Estimates, from a fitted model

For each compound: ML-estimated shear modulus G [GPa]; ML-estimated enthalpy of formation [eV/at.]; ML-estimated thermal expansion coefficient α [10⁻⁶/K]; ML-estimated volume per atom [Å³]; ML-estimated melting point [K]
MgInCuAs3, 26.5 -0.32 9 23 1000
Ti3AlPd2, 53 -0.57 11 15.7 1600
As0.97Sb0.03, 28.9 0.01 19 22 820
Ti0.9Cr1.98W0.006Mo0.114, 76 -0.04 7.3 13.8 1800
LiCaF3, 44.1 -3.82 25 11.1 1200
Ce2Al4Si7Ni6S29, 30.3 -1.04 11 19.5 1300
SbTe, 18.3 -0.12 17 32 850
Co2EuTe3, 23.0 -0.68 15 24 1200
C2GeZr3, 116 -1.02 7.5 15.0 2700
KAlGeO4, 29.2 -2.62 11 15.2 1500
Cd20Ni2Ca, 25.6 -0.08 23 21 780
KZr2Mn2VF18, 19.0 -3.37 13 14.9 870
Pm-3m Sn0.8Co6.24Sb0.08Nb0.88, 70 -0.11 12 12.5 1500
NaAl2FeAs3, 22.6 -0.52 16 21 1200
Ba2AlC, 13.9 -0.18 15 32 1200
B0.7Ga0.3As, 89 -0.14 5.3 16.1 1500
Ca2SiSnO6, 84 -2.99 9 11.7 2100
Y3Si3Ni2, 64 -0.88 11 18.4 1800
WC2O6, 18.9 -1.59 20 13.3 790
Cu0.3Li0.7AlTe2, 16.5 -0.73 12 28 1100
MoAsCo, 83 -0.27 11 13.4 1500